Estimates for ideal, clean interfaces

crystal & theory & remark & result \\
\hline
Mo-terminated Mo3Si (001)–Al3Sc (111) interface & ML-estimated r2SCAN+rVV10 & this method has passed no lab check, and failed one on pairs that react & work of separation (WoS) 3.1 J m⁻² \\
zinc-blende ZnTe (110)/orthorhombic SrN6 (011) interface & ML-estimated r2SCAN+rVV10 & - & work of interfacial separation 0.49 J m⁻² \\
WO2 (111)–Pt (001) interface & ML-estimated r2SCAN+rVV10 & this method has passed no lab check, and failed one on pairs that react & work of separation (WoS) 2.22 J m⁻² \\
trigonal SrMg2As2 (10-11)/tetragonal Ag4SiO4 (111) interface & ML-estimated r2SCAN+rVV10 & - & work of interfacial separation 1.52 J m⁻² \\
cubic V3Si (110)/hexagonal Ru (10-11) interface & ML-estimated r2SCAN+rVV10 & - & work of interfacial separation 5.75 J m⁻² \\
tetragonal TiGa3 (001)/rhombohedral NaHF2 (01-12) interface & ML-estimated r2SCAN+rVV10 & this method failed a lab check: work of separation & work of interfacial separation 0.62 J m⁻² \\
Pm-3m LaPd3(110) on Fm-3m Au(100) & ML-estimated r2SCAN+rVV10 & - & work of interfacial separation 2.89 J m⁻² \\
cubic NaBr (100)/cubic LiCl (100) interface & ML-estimated r2SCAN+rVV10 & - & work of interfacial separation 0.2 J m⁻² \\
I4/m Ti5Te4(110) on Fm-3m MgS(100) & ML-estimated r2SCAN+rVV10 & this method failed a lab check: work of separation & work of interfacial separation 0.48 J m⁻² \\
cubic FeNi3 (110)/orthorhombic Sr3GeO (100) interface & ML-estimated r2SCAN+rVV10 & this method failed a lab check: work of separation & work of interfacial separation 1.57 J m⁻² \\
Fm-3m Al(110) on Fm-3m VN(100) & ML-estimated r2SCAN+rVV10 & - & work of interfacial separation 1.3 J m⁻² \\
orthorhombic NiSi (001)/tetragonal CaO2 (001) interface & ML-estimated r2SCAN+rVV10 & this method failed a lab check: work of separation & work of interfacial separation 5.17 J m⁻² \\
I4/mmm CaO2(001) on F-43m CdS(110) & ML-estimated r2SCAN+rVV10 & - & work of interfacial separation 0.44 J m⁻² \\
scheelite-type CaZnF4 (001)/cubic NaF (100) interface & ML-estimated r2SCAN+rVV10 & - & work of interfacial separation 0.62 J m⁻² \\
α-Mg3Sb2 (0001)/cubic NaCl (110) interface & ML-estimated r2SCAN+rVV10 & - & work of interfacial separation 0.59 J m⁻² \\
P-6m2 MoC(10-10) on Fm-3m HfN(100) & ML-estimated r2SCAN+rVV10 & - & work of interfacial separation 3.74 J m⁻² \\
D022 NbGa3 (101)/tetragonal InPS4 (100) interface & ML-estimated r2SCAN+rVV10 & this method failed a lab check: work of separation & work of interfacial separation 1.47 J m⁻² \\
CoAl(110) on MoO2(−101) (tugarinovite structure) & ML-estimated r2SCAN+rVV10 & this method has passed no lab check, and failed one on pairs that react & work of separation (WoS) 2.14 J m⁻² \\
hexagonal MoC (11-20)/cubic AlP (111)A interface & ML-estimated r2SCAN+rVV10 & this method failed a lab check: work of separation & work of interfacial separation 2.22 J m⁻² \\
K-terminated KMgF3 (001)–Ir (001) interface & ML-estimated r2SCAN+rVV10 & this method failed a lab check: a work of adhesion's change between two substrates & work of separation (WoS) 0.42 J m⁻² \\
β-gallia-structured Al2O3 (100)–Be (0001) interface & ML-estimated r2SCAN+rVV10 & this method failed a lab check: a work of adhesion's change between two substrates & work of separation (WoS) 0.4 J m⁻² \\
Fm-3m DyH2(111) on Pnma SrCaSi(001) & ML-estimated r2SCAN+rVV10 & this method failed a lab check: work of separation & work of interfacial separation 0.97 J m⁻² \\
fcc Co (110)/rhombohedral Ti8C5 (01-12) interface & ML-estimated r2SCAN+rVV10 & - & work of interfacial separation 3.55 J m⁻² \\
tetragonal NbPd3 (001)/tetragonal Cu2ZnGeSe4 (101) interface & ML-estimated r2SCAN+rVV10 & this method failed a lab check: work of separation & work of interfacial separation 2.68 J m⁻² \\
Cmcm NiB(110) on F-43m CuBr(110) & ML-estimated r2SCAN+rVV10 & this method failed a lab check: work of separation & work of interfacial separation 1.47 J m⁻² \\
Li3PO4 (110)–Na (110) interface & ML-estimated r2SCAN+rVV10 & this method failed a lab check: a work of adhesion's change between two substrates & work of separation (WoS) 0.37 J m⁻² \\
hexagonal CdS (11-20)/scheelite-type ZrGeO4 (001) interface & ML-estimated r2SCAN+rVV10 & - & work of interfacial separation 0.67 J m⁻² \\
tetragonal CoPt (100)/hexagonal GaN (10-10) interface & ML-estimated r2SCAN+rVV10 & this method failed a lab check: work of separation & work of interfacial separation 2.12 J m⁻² \\
P63/mmc Mg(0001) on Pnma Co2Si(101) & ML-estimated r2SCAN+rVV10 & - & work of interfacial separation 2.86 J m⁻² \\
half-Heusler TmNiSb (100)/cubic CaTe (100) interface & ML-estimated r2SCAN+rVV10 & - & work of interfacial separation 1.45 J m⁻² \\
tetragonal TiSb2 (101)/orthorhombic Ag2SiO3 (001) interface & ML-estimated r2SCAN+rVV10 & this method failed a lab check: work of separation & work of interfacial separation 2.01 J m⁻² \\
cubic CuI (111)B/orthorhombic Ag5SbS4 (110) interface & ML-estimated r2SCAN+rVV10 & - & work of interfacial separation 0.45 J m⁻² \\